We used a machine-learned model to estimate what the named method would give for every value below; these are not calculations or measurements. Some random noise has been added.

Evaluating the pairing energy for neutral defects (isolated defects minus complex) for B on Si's site next to Cr on Ge's site in zinc-blende SiGe (F-43m, an ordered alloy) with estimated HSE06 gives 0.6 eV.
The binding energy of the complex (> 0 is attractive) for neutral defects obtained with estimated HSE06 for a pair made of Pt in an interstitial position and a substitutional Hf impurity (Pt$_{i}$–Hf$_{Si}$) in diamond cubic Si is about 2.1 eV.
Going by estimated r²SCAN, the segregation energy (final minus initial energy as the dopant leaves the semiconductor interior for the best interface site) for a single sulfur atom replacing Ge at the interface of Ge(111) with an overlayer of NiSi2 (fluorite type) (remark: an idealized interface) should be -1.51 eV.
Modelling a vacancy of Si next to Nb on Si's site in zinc-blende SiGe (F-43m, an ordered alloy) with estimated HSE06, one finds that the binding energy (energy released on pairing) for neutral pair from neutral constituents is 2.31 eV.
The relaxed adhesion energy (work per area to split the interface, minimized over which surface keeps the impurity) that estimated r²SCAN assigns to the Ag(111)/Mo-terminated A15-structured Mo3Si(001) interface with an amount of fluorine equivalent to 2/3 ML (remark: not checked against measurements) is about 0.3 J m⁻².
For the binding energy (positive if they attract) (between neutral defects) for a nearest-neighbor Te$_\text{F}$–Ti$_\text{i}$ pair in cubic CaF$_{2}$, the estimated HSE06 value is 5.9 eV.
With estimated HSE06, the total association energy (energy released when the vacancy and all dopants come together, all species neutral) for the vacancy-dopant cluster B3SbV in germanium is 1.99 eV.
